Q: What does ML-RPBE give for the ScTi5Sb2(001) surface (No. 115)?
A: The RPBE adsorption energy of S is -3.4 eV.

Task: estimate the ML-r2SCAN with HSE06 band edges result for PdCu on CdSe(10-10) (remark: this method failed a lab check).
Answer: barrier height ΦBn 0.1 eV

Q: What does ML-RPBE give for the (102) surface of HfMnO4 (P-1)?
A: The RPBE Ead(OH) is 0.6 eV.

Q: What does ML-DFT (r2SCAN) give for Ho2Ti2O7 (No. 46)?
A: The enthalpy of formation is -3.7 eV/atom.

Task: estimate the ML-r2SCAN+rVV10 result for a-SnO2–Ga2O3–HfO2 (65.2 mol% SnO2, 12.4 mol% Ga2O3, 22.5 mol% HfO2) (remark: a learned potential made the glass).
Answer: E_form -2.2 eV/atom

Task: estimate the ML model of the study of a defect (r2SCAN, against HSE06's band edges, with one trapped carrier's self-interaction removed) result for an interstitial hydrogen atom (H_i) in HfSi2O6 (No. 15) (remark: further charges may be stable).
Answer: defect formation energy for a midgap Fermi level, minimized over the allowed atomic chemical potentials 1.3 eV

Task: estimate the ML-DFT (r2SCAN) result for Sn and Ag on each other's sites in Zr5AgSn3 (P63/mcm) (charge: 0).
Answer: E_f (close antisite pair) 1.0 eV

Q: What does ML-DFT (r2SCAN) give for the FeNi7(30-31) surface (No. 187)?
A: The E_surf is 2.4 J m-2.

Task: estimate the ML-r2SCAN+rVV10 result for Be2I3Cl (No. 8).
Answer: hole effective mass mh* 2.4 m_e

Task: estimate the ML-r2SCAN+rVV10 result for La2YHfMn2O8 (No. 74).
Answer: K0 148 GPa

Task: estimate the ML-DFT (r2SCAN) result for Sr3Y2Zn3Ir16 (R-3m).
Answer: estimated bandgap energy 0.0 eV

Task: estimate the ML-r2SCAN+rVV10 result for amorphous Fe87Ba13 oxynitride with 62% N (remark: a learned potential made the glass).
Answer: E_form -0.8 eV/atom

Q: What does an ML model of the study of a defect (r2SCAN+rVV10, against HSE06's band edges) give for an aluminum substitutional on tin (Al_Sn) in Ag2CdSnSe2S2 (No. 5) (remark: further charges may be stable)?
A: The defect formation energy for a midgap Fermi level, minimized over the allowed atomic chemical potentials is 0.6 eV.

Q: What does ML-DFT (r2SCAN) give for the Co2Si3(10-10) surface (No. 194)?
A: The work function φ is 4.8 eV.

Q: What does ML-DFT (r2SCAN) give for the LaPt3Sb(100) surface (No. 107)?
A: The work function φ is 4.0 eV.

Task: estimate the ML-r2SCAN+rVV10 result for ZnNiGeO4 (No. 91).
Answer: K0 203 GPa